Neural-network predictions for known or invented materials (not first-principles results):

ML-r²SCAN predicts that a FeNb/a-Al2O3 stack (remark: a learned potential made the glass) has a work of separation with slabs frozen at the interface geometry of 2.56 J/m².
an ML model of a dielectric-dependent hybrid with spin–orbit coupling predicts that the SrGeO3/PbTi0.75Ge0.25O3 interface, coherently strained to (001)-oriented SrTiO3 (remark: this method failed a lab check) has an Ev(SrGeO3) - Ev(PbTi0.75Ge0.25O3) of -1.07 eV.
ML-r²SCAN+rVV10 gives cubic C(110) covered by tetragonal PbTiO3(100) (remark: this method failed a lab check) a work of separation of 1.77 J/m².
ML-r²SCAN+rVV10 gives Sn8Bi7 (01-13) (P-3m1, #164) a surface energy γ of 0.49 J/m².
ML-r²SCAN+rVV10 with HSE06 band edges gives the Ti2CCl2/WSi2N4 monolayer contact (remark: this method failed a lab check) an n-type Schottky barrier of 2.00 eV.
ML-G0W0 with spin-orbit coupling predicts that Bi12ZrO20 (I23, #197) has an estimated energy gap of 3.46 eV.
ML-r²SCAN+rVV10 predicts that melt-quenched amorphous barium zinc boron oxynitride (Zn/(Ba+Zn+B) = 0.31, B/(Ba+Zn+B) = 0.13, N/(N+O) = 0.19) (remark: a learned potential made the glass) has a modulus of elasticity of 42.8 GPa.
ML-r²SCAN+rVV10 gives C2/m CuAl(001) on F-43m AlP(110) (remark: this method failed a lab check) a work of separation of 1.58 J/m².
ML-r²SCAN predicts that V3Mn4Rh4 (C2/m, #12) has an unscreened plasma frequency of 2.76 eV.
ML-r²SCAN with HSE06 band edges gives a Hf interstitial (Hf_i) in CdHfO3 (R-3, #148) (growth conditions giving the lowest defect formation energy) (remark: further charges may be stable) a midgap formation energy of 1.70 eV.
ML-r²SCAN predicts that a neutral O vacancy in La2Ti2O7 (Fd-3m) (O-rich) has an E_form of 5.73 eV.
ML-HSE06 predicts that the (311) surface of ZnSbBO5 (C2/c) (from the bulk band edges) has an E_vac − E_VBM of 8.79 eV.
an ML model of a learned potential gives melt-quenched amorphous Si0.69La0.19Al0.12O1.845 a dens. of 3.08 g cm⁻³.
ML-r²SCAN with HSE06's shift predicts that melt-quenched amorphous Sb0.05P0.1Te0.5S0.35 (remark: a learned potential made the glass; this method failed a lab check) has an estimated optical band gap Eg from the Tauc plot of 0.74 eV.
ML-r²SCAN with hybrid band edges gives the a-Ta0.6Zr0.4O2.3–4H-SiC interface (remark: a learned potential made the glass; this method failed a lab check) an Ec(Ta0.6Zr0.4O2.3) - Ec(4H-SiC) of 0.33 eV.
ML-HSE06 with spin–orbit coupling predicts that InAs/HgS on In0.5Ga0.5P(001) (remark: this method failed a lab check) has an Ev(InAs) - Ev(HgS) of 0.80 eV.
ML-r²SCAN+rVV10 gives Bi7S11 (R-3m) a bulk modulus B of 36.8 GPa.
ML-r²SCAN+rVV10 predicts that Na(CH4OBr2)Cl·H2O (C2, #5) has a hole mass of 5.0 mₑ.
ML-r²SCAN+rVV10 gives the (310) surface of Pd6Se7S (P4/nbm) a surface energy γ of 0.75 J/m².
ML-r²SCAN with HSE06 band edges gives Hf3Si2 on a BP(001) substrate (remark: this method failed a lab check) an n-type Schottky barrier of 0.93 eV.
ML-r²SCAN+rVV10 with HSE06 band edges gives a substitutional N impurity at the Se site (N_Se) in YMgAlSe4 (Imma, #74) (remark: further charges may be stable) a (0/−) acceptor level above the valence band of 0.30 eV.
ML-r²SCAN+rVV10 gives orthorhombic LaYO3(110) covered by cubic InP(110) (remark: this method failed a lab check) a work of separation of 1.23 J/m².
ML-r²SCAN+rVV10 gives amorphous Lu73Y27 oxide (remark: a learned potential made the glass) a modulus of elasticity of 116 GPa.
ML-r²SCAN+rVV10 with HSE06 band edges gives a Te interstitial (Te_i) in MgZn2Be2Te5 (P-4m2, #115) (remark: further charges may be stable) a (+/0) donor level above the valence band of 0.29 eV.